Estimated by a model fitted to DFT

crystal	space group	case	theory	result
hexagonal La2O3	P-3m1	C on O's site next to N on O's site	ML-estimated HSE06	binding energy (positive if they attract) (C_O(+6) + N_O(-1) → C_O–N_O(+5)) 2.66 eV
monoclinic ZrO2	-	vanadium at an interstitial site paired with titanium substituting for zirconium	surrogate HSE	association energy (Ti_Zr (q = 0) + vanadium_i (q = +3) → (Ti_Zr–vanadium_i) (q = +3), positive if bound) 0.49 eV
quartz (SiO2)	P3221	substitutional S on the O site immediately neighbouring the Te_O substitutional defect	surrogate HSE06	association energy for S_O(0) + Te_O(-1) → S_O–Te_O(-1) 0.69 eV
ZB GaAs	-	K interstitial beside Mn at a Ga site	ML-estimated HSE06	fixed-charge binding energy (q = 0) 0.48 eV
silicon	-	C substituting for Si and O substituting for Si on neighbouring sites	ML-estimated HSE06	energy lowering upon pairing, C_Si(0) + O_Si(-1) → C_Si–O_Si(-1) 1.18 eV
2H-MoS2	P63/mmc	Al on the Mo site paired with a Na atom at an interstitial site	ML-predicted HSE06	binding energy (positive if they attract) (Al_Mo(-2) + Na_i(+1) → Al_Mo–Na_i(-1)) 0.95 eV
InGaZnO4	P2/m	complex of Na in place of one Ga atom and Ti at a Ga site, an ordered alloy	ML-estimated HSE06	energy released by the reaction Na_Ga(-1) + Ti_Ga(+1) → Na_Ga–Ti_Ga(0) 0.66 eV
wurtzite GaN	P63mc	V_N-F_i pair	ML-estimated HSE06	pair binding energy for a Fermi level at mid-gap 1.72 eV
baddeleyite-type HfO2	-	1NN complex of the P-on-Hf substitution with the H_i defect	ML-HSE06	fixed-charge binding energy for P_Hf(+1) + H_i(+1) → P_Hf–H_i(+2) 0.51 eV
wurtzite AlN	-	Ca on Al's site next to interstitial Na	ML-estimated HSE06	binding energy in the neutral charge state 5.36 eV
rhombohedral LaAlO3	R-3c	Ba_Al-V_Al complex	ML-HSE06	complex binding energy, Ba_Al(+1) + v_Al(-3) → Ba_Al–v_Al(-2) 1.85 eV
α-Al2O3	-	Ga_Al-La_Al pair	surrogate HSE06	neutral-state association energy 0.1 eV
3C-SiC	-	nearest-neighbor pair of Zn substituting for C and Cl replacing a C atom	surrogate HSE06	binding energy (positive if they attract) (Cl_C(+3) + Zn_C(-1) → Cl_C–Zn_C(+2)) 1.72 eV
zinc-blende ZnTe	-	interstitial Fe beside Zr at a Zn site	estimated HSE06	binding energy (positive if they attract) (Zr_Zn(+2) + Fe_i(+1) → Zr_Zn–Fe_i(+3)) -0.52 eV
orthorhombic Si2N2O	-	P_Si-Y_Si complex	ML-estimated HSE06	binding energy (attraction positive) for P_Si(-3) + Y_Si(-1) → P_Si–Y_Si(-4) -1.07 eV
anatase titanium(IV) oxide	I41/amd, No. 141	pair made of a potassium interstitial and a vanadium interstitial	ML-HSE06	complex binding energy (K_i[+] + vanadium_i[2+] -> (K_i–vanadium_i)[3+], positive if bound) -0.15 eV
diamond	-	Cu_i-H_i pair	surrogate HSE06	pair binding energy at total charge +2 -0.75 eV
zircon-type ZrSiO4	-	Cl interstitial paired with interstitial Na	ML-predicted HSE06	binding energy (positive if they attract) (Cl_i(-1) + Na_i(+1) → Cl_i–Na_i(0)) 0.85 eV
bixbyite In2O3	-	Sb_In-Si_In pair	surrogate HSE06	binding energy of the pair in charge state +3 -0.23 eV
monoclinic Ga2O3	-	F-on-O substitution as a nearest neighbour of a single Mo atom replacing Ga	estimated HSE06	fixed-charge binding energy (q = +3) -0.94 eV
bulk hexagonal BN	-	Ti on B's site next to a vacancy of N	ML-estimated HSE06	defect-pair binding energy for Ti_B(0) + v_N(-1) → Ti_B–v_N(-1) 4.17 eV
rutile SnO2	-	Sn vacancy and one As atom in place of a host Sn atom on neighbouring sites	ML-predicted HSE06	binding energy (positive if they attract) (As_Sn(+1) + v_Sn(-3) → As_Sn–v_Sn(-2)) 1.98 eV
diamond-cubic Ge	Fd-3m	V_Ge defect directly beside a single Be atom replacing Ge	surrogate HSE06	binding energy (positive if they attract) (between neutral defects) 0.85 eV
wurtzite ZnO	-	nearest-neighbour configuration of substitutional Sn on the Zn site and Se on the O sublattice	ML-estimated HSE06	complex binding energy for total charge +2 0 eV